Surrogate-model predictions

formula; method; remark; ideal work of separation [J m-2]
TeO3(10-11) on SiC2N4(100); estimated r2SCAN+rVV10; -; 1.2
Cr3Si(100) on CoSn(0001); estimated r2SCAN+rVV10; -; 4.6
Cd(0001) on ZnSe(111)A; estimated r2SCAN+rVV10; this method failed a lab check: work of separation; 0.6
Sr2NI(11-20) on Si(111); estimated r2SCAN+rVV10; -; 1.6
ThIr5(10-10) on ScSi(010); estimated r2SCAN+rVV10; -; 3.9
Cu(111) on LaOCl(001) (matlockite structure); estimated r2SCAN+rVV10; this method failed a lab check: a work of adhesion's change between two substrates; 0.5
Ag2SiS3(001) on BAs(100); estimated r2SCAN+rVV10; -; 0.9
Ce(111) on WB(112) (α-MoB structure); estimated r2SCAN+rVV10; this method has passed no lab check, and failed one on pairs that react; 3.5
IrGe(001) on SrTiO3(100); estimated r2SCAN+rVV10; this method failed a lab check: work of separation; 1.2
Y2C(0001) on HoTl(111); estimated r2SCAN+rVV10; -; 2
Ru(10-10) on Ag2BaSnSe4(010); estimated r2SCAN+rVV10; this method failed a lab check: work of separation; 2.3
Hf2Si(101) on SrH2(011); estimated r2SCAN+rVV10; this method failed a lab check: work of separation; 1.7
LuN(100) on SnO2(110); estimated r2SCAN+rVV10; -; 1.5
NbRh3(110) on Ru7B3(11-20); estimated r2SCAN+rVV10; -; 5.1
Ca3SnO(110) on NaInSe2(10-14); estimated r2SCAN+rVV10; -; 1.1
Sr(111) coating on InTaO4(−111); estimated r2SCAN+rVV10; this method failed a lab check: a work of adhesion's change between two substrates; 2.6
ZrGe(010) on Y4C5(110); estimated r2SCAN+rVV10; -; 2.2
V6Si5(010) on LaPb3(100); estimated r2SCAN+rVV10; -; 2
Pd5B2(201) on CaAg(010); estimated r2SCAN+rVV10; -; 2.5
CdSnP2(110) on RbGeI3(110); estimated r2SCAN+rVV10; -; 0.3
ScRh3(110) on hexagonal BN(0001); estimated r2SCAN+rVV10; this method failed a lab check: work of separation; 0.9
Fm-3m Co2MnSi(110) on P21/m Bi2In4S9(001); estimated r2SCAN+rVV10; this method failed a lab check: work of separation; 1.7
P63/mmc Ho(10-10) on P-62m Pt2Ge(10-10); estimated r2SCAN+rVV10; -; 4.2
TbMg(111) on ZnSiO3(100); estimated r2SCAN+rVV10; this method failed a lab check: work of separation; 3
LaZn5(10-10) on AlInP2(112) [zincblende (110)]; estimated r2SCAN+rVV10; this method failed a lab check: work of separation; 2.1
TiC(100) on Cu2GeSe3(010); estimated r2SCAN+rVV10; this method failed a lab check: work of separation; 1
YMg(100) on cubic NbN(100); estimated r2SCAN+rVV10; -; 2.3
MgPd(110) on Ca4As2O(001); estimated r2SCAN+rVV10; this method failed a lab check: work of separation; 1.3
YAg(110) on NbB2(10-11); estimated r2SCAN+rVV10; -; 2.8
In(101) on HfRu(110); estimated r2SCAN+rVV10; -; 2.6
P63/mmc Li3P(10-10) on P63/mmc BN(0001); estimated r2SCAN+rVV10; -; 0.2
P-3m1 AgScSe2(10-10) on Pnma Ca3AsN(100); estimated r2SCAN+rVV10; -; 0.8